C2H8SbMoN2O4 (P2_1/c) was studied in ML-HSE06, where its estimated E_g equals 3.9 eV.

Within ML-HSE06 + SOC, the Ge/In0.125Ga0.875As heterojunction on a (001) Ge substrate (remark: this method failed a lab check) is found to have a VBO (Ge − In0.125Ga0.875As) of 0.5 eV.

Within ML-r2SCAN+rVV10 with HSE06 band edges, tetragonal SnO(001) covered by orthorhombic PtSi(101) (remark: this method failed a lab check) is found to have a Schottky barrier to the conduction band of -0.2 eV.

Mg3ScV4O14 (R3) was studied in ML-r2SCAN+U and HSE06, where its ion-clamped dielectric constant equals 4.0.

A missing K atom (V(K)) in KBePO4 (Pna2_1) was studied in ML-r2SCAN with HSE06 band edges (remark: further charges may be stable), where its E(0/-) - E_VBM equals 1.6 eV.

Hg2Mn2O7 (Fd-3m) was studied in ML-r2SCAN, where its resistivity ρ at 300 K equals 79 μΩ·cm.

Hf2Zr3Pd10Pt5 (P6/mmm) was studied in ML-HSE06, where its estimated E_g equals 0.0 eV.

the α-Ga2O3(0001)–Zr3Cu4Si2 interface was studied in ML-r2SCAN with HSE06 band edges (remark: this method failed a lab check), where its Schottky barrier to the conduction band equals 0.1 eV.

Within ML-r2SCAN+rVV10, Rb3Nd2ScCd3Te9 (P-4) (at T = 300 K) is found to have a phonon thermal conductivity of the isotopically pure crystal of 0.6 W m⁻¹ K⁻¹.

Tb(SeO3)Cl (Pnma) was studied in ML-r2SCAN (remark: without LO-TO splitting), where its top zone-centre optical mode equals 888 cm-1.

the Al0.9375Ga0.0625Sb/AlAs0.625Sb0.375 heterojunction on a (001) In0.625Ga0.375As substrate was studied in ML-HSE06 + SOC (remark: this method failed a lab check), where its CBO (AlAs0.625Sb0.375 − Al0.9375Ga0.0625Sb) equals -0.1 eV.

A (1 0 2) slab of LiMg4V3O12 (I-42d) (from the bulk band edges) was studied in ML-HSE06, where its ionization potential equals 8.7 eV.

Within ML-r2SCAN, Tl3LiU3S8 (R-3m) is found to have a hole effective mass m_p* of 5 m₀.

Within ML-r2SCAN+rVV10, P21/c Ca3WO6(001) on P-421m BaTe3(001) (remark: this method failed a lab check) is found to have an ideal work of separation of 0.7 J/m2.

MgZn2 (Pnma) was studied in ML-r2SCAN, where its bare plasma frequency ω_pl equals 6.4 eV.

Within ML-r2SCAN+rVV10, amorphous Ge25Te26Se22S27 (at.%) (remark: a learned potential made the glass) is found to have a Young's modulus E of 16 GPa.

Within ML-r2SCAN, Ni3Ag deposited on a-ZrO2, interfacial oxygen 7 nm⁻² (remark: a learned potential made the glass; this method failed a lab check) is found to have an effective work function of 5.4 eV.

Within ML-r2SCAN+rVV10, the RhSe bilayer (remark: this method failed a lab check) is found to have a W_sep of 0.54 J/m2.

Within ML-r2SCAN, RbCaGaTe3 (Cmcm) is found to have an ion-clamped dielectric constant of 6.1.

Within ML-r2SCAN+rVV10, amorphous Al56B44 (at.%, mass density 2.137 g cm⁻³) (remark: a learned potential made the glass) is found to have an E_form of 0.2 eV per atom.

A (1 -1 0) slab of HfZrO4 (P1) (from the bulk band edges) was studied in ML-r2SCAN, where its ionization potential equals 6.8 eV.

Ag(001) deposited on PbWO4(001) (scheelite structure) was studied in ML-r2SCAN+rVV10 with HSE06 band edges, where its Schottky barrier to the conduction band equals 1.1 eV.

Within ML-r2SCAN, La4In12Ge3PPd4 (R3m) is found to have a bare plasma frequency ω_pl of 2.7 eV.

orthorhombic SrBi2Ta2O9(110) covered by orthorhombic SrSn(010) was studied in ML-r2SCAN+rVV10 with HSE06 band edges (remark: this method failed a lab check), where its Schottky barrier to the conduction band equals 0.0 eV.

amorphous Bi2O3–Al2O3–La2O3–SiO2 (35.8 mol% Bi2O3, 34 mol% Al2O3, 18.9 mol% La2O3, 11.3 mol% SiO2) was studied in ML-r2SCAN+rVV10 (remark: a learned potential made the glass), where its E_form equals -2.6 eV per atom.

HfAlTi3 (R-3m) was studied in ML-r2SCAN, where its estimated E_g equals 0.0 eV.

orthorhombic Ca2GeO4(101)/cubic GaSb(110) was studied in ML-r2SCAN+rVV10 (remark: this method failed a lab check), where its ideal work of separation equals 0.6 J/m2.

ZnZrO3 (R-3c) was studied in ML-HSE06, where its estimated E_g equals 5.2 eV.

Within ML-r2SCAN+rVV10, the (001) surface of Ca3Lu4Hf4MnSe18 (P-1) is found to have an ionization potential of 5.4 eV.

orthorhombic PtGeSe(010) covered by cubic PtP2(110), fit 2 was studied in ML-r2SCAN+rVV10 with HSE06 band edges, where its VBO (PtP2 − PtGeSe) equals -0.2 eV.

Within ML-r2SCAN, amorphous Al45Si33Y22 oxide (remark: a learned potential made the glass) is found to have an estimated energy gap including band tails of 4.5 eV.

Within ML-r2SCAN, GeRhIrCu (Pmmm) is found to have an E_form of -0.2 eV per atom.